Fd-3m HfW2(100) on I-42m Cu2CdSiTe4(001)
functional: ML-r2SCAN+rVV10 with HSE06 band edges
remark: this method failed a lab check
electron barrier: 0.77 eV

SrSn2As2(0001)/rhombohedral MoS2(0001) Schottky contact
functional: ML-r2SCAN+rVV10 with HSE06 band edges
remark: this method failed a lab check
electron barrier: 0.24 eV

FeAl3Si2(001)/Sc2Se3(111) Schottky contact
functional: ML-r2SCAN+rVV10 with HSE06 band edges
remark: this method failed a lab check
electron barrier: 0.17 eV

RuAl(100)/orthorhombic BaTiO3(010) Schottky contact
functional: ML-r2SCAN+rVV10 with HSE06 band edges
remark: this method failed a lab check
electron barrier: 0.32 eV

Fm-3m La(111) on Fd-3m ZnGa2O4(100)
functional: ML-r2SCAN+rVV10 with HSE06 band edges
remark: this method failed a lab check
electron barrier: 0.21 eV

SrMg(110)/SrSnO3(010) Schottky contact
functional: ML-r2SCAN+rVV10 with HSE06 band edges
remark: this method failed a lab check
electron barrier: -0.39 eV

Cu3Au(111)/MgGeN2(120) Schottky contact
functional: ML-r2SCAN+rVV10 with HSE06 band edges
remark: this method failed a lab check
electron barrier: 2.19 eV

Ni2Si(001)/Lu2Si2O7(110) Schottky contact
functional: ML-r2SCAN+rVV10 with HSE06 band edges
remark: this method failed a lab check
electron barrier: 2.15 eV